Estimated by a model fitted to DFT

formula & space group & system & functional & result \\
\hline
Cu2O & Pn-3m & P replacing an O atom beside substitutional Ge on the Cu sublattice & ML-HSE06 & binding energy for Ge_Cu(+1) + P_O(0) → Ge_Cu–P_O(+1) 0.8 eV \\
wurtzite AlN & - & nearest-neighbour configuration of one Fe atom in place of a host Al atom and an extra C atom between lattice sites & ML-HSE06 & binding energy (positive if they attract) (Fe_Al(0) + C_i(+2) → Fe_Al–C_i(+2)) 0.49 eV \\
CaF2 & Fm-3m & O_F-Cu_i complex & ML-predicted HSE06 & binding energy (positive if they attract) (O_F(0) + Cu_i(+2) → O_F–Cu_i(+2)) 0.68 eV \\
bixbyite In2O3 & - & In monovacancy in the first coordination shell of a single C atom replacing In & ML-HSE06 & fixed-charge binding energy (q = +1) 1.33 eV \\
wurtzite ZnO & - & complex of Cl occupying one O site and an extra Be atom between lattice sites at nearest-neighbour separation & ML-estimated HSE06 & energy lowering upon pairing, Cl_O(+1) + Be_i(+2) → Cl_O–Be_i(+3) -1.07 eV \\
wurtzite GaN & - & one Si atom in place of a host Ga atom directly beside one Y atom in place of a host Ga atom & surrogate HSE06 & binding energy for E_F pinned at the conduction band's bottom 0.14 eV \\
4H-SiC & P63mc & substitutional Be on the Si sublattice next to substitutional K on the Si sublattice & ML-estimated HSE06 & pair binding energy (Be_Si(-1) + K_Si(0) → Be_Si–K_Si(-1)) 1.72 eV \\
rutile GeO2 & - & nearest-neighbor pair of a Li interstitial and La on the Ge site & ML-predicted HSE06 & binding energy (positive if they attract) (Fermi level at the conduction band's bottom) 0.59 eV \\